Q: What does ML-DFT-r2SCAN give for a (10-17)-oriented I<sub>2</sub>SbSc<sub>2</sub> surface in R-3m?
A: The work function φ is 3.84 eV.

Task: estimate the ML-HSE06 on a learned potential's paths result for oxygen diffusion via vacancies in Al<sub>2</sub>InO<sub>6</sub>Y in Pmn2<sub>1</sub> (ion charge: -2, path: the easiest).
Answer: E<sub>m</sub> 0.83 eV